Approximate values from a learned model for real and hypothetical materials.

With ML-r2SCAN+rVV10 with HSE06 band edges, we obtain for t-ZrO$_2$ (100) deposited on Bi$_2$GeTe$_4$ (0001) a valence band step from Bi$_2$GeTe$_4$ to ZrO$_2$ of -1.91 eV.
Calculations on Er$_2$PdAl (210) (P4/mmm) with ML-DFT-r2SCAN yield a ΔE_O* (r2SCAN) of -3.03 eV.
Calculations on the monolayer ZrNCl/Ta$_2$Se interface with ML-r2SCAN+rVV10 with HSE06 band edges (remark: this method failed a lab check) yield an n-SBH of 0.16 eV.
With ML-r2SCAN+rVV10 with HSE06 band edges, we obtain for hexagonal GaN (10$\bar{1}$0) deposited on PtS (101) a valence band step from PtS to GaN of -0.93 eV.
With ML-DFT-HSE06, we obtain for TeCaAu$_4$ (P6/mmm) a predicted E$_{gap}$ of 0.00 eV.
Calculations on K$_2$Zn$_2$AsP (P$\bar{6}$m2) with ML-r2SCAN+rVV10 yield a modulus of rigidity (G) of 29.1 GPa.
Calculations on Br on O's site in Sr2BeO3 (Pnma) with ML-r2SCAN with HSE06 band edges (remark: further charges may be stable) yield a (0/-) thermodynamic transition level above the valence band edge of 5.12 eV.
With ML-DFT-r2SCAN, we obtain for the dilute limit of Ba doping in fcc Ag a dissolution energy from the elemental solute of 1.05 eV.